| crystal | space group | case | theory | specific surface energy [J/m^2] |
|---|---|---|---|---|
| MgBeSnO₄ | Pnma | (101) surface | ML-DFT-r2SCAN | 1.50 |
| NaScTe₂ | R3̄m | (0001) surface | ML-DFT-r2SCAN | 0.40 |
| MgInAlS₄ | Pnma | (211) surface | ML-r2SCAN+rVV10 | 0.76 |
| ZrMo₃P₆ | Pmn2₁ | (011) surface | ML-DFT-r2SCAN | 1.55 |
| Sn₉Pt₃Se₁₆S₈ | R3̄ | (0001) surface | ML-DFT-r2SCAN | 0.06 |
| ZrGeF₆ | P2/c | (010) surface | ML-r2SCAN+rVV10 | 0.28 |
| InSb3O6 | P21/c | (10-2) surface | ML-r2SCAN+rVV10 | 0.42 |
| MgF2 | P-1 | (100) surface | ML-r2SCAN+rVV10 | 0.66 |
| InGeS₂ | R3̄m | (101̄1) surface | ML-r2SCAN+rVV10 | 0.25 |
| SnICl | P3m1 | (112̄0) surface | ML-r2SCAN+D4 | 0.16 |
| Bi3Mn2SbS8 | Cm | (11-1) surface | ML-r2SCAN+rVV10 | 0.48 |
| NdAgAs2 | P4/nmm | (211) surface | ML-DFT-r2SCAN | 0.92 |
| HfFeSi₃ | Cmmm | (132) surface | ML-DFT-r2SCAN | 1.71 |
| NiRh₃B₂ | C2/m | (010) surface | ML-DFT-r2SCAN | 2.27 |
| C2ONSF | Pca21 | (320) surface | ML-r2SCAN+D4 | 0.11 |
| V₂FeB₂ | P4/mbm | (311) surface | ML-DFT-r2SCAN | 3.45 |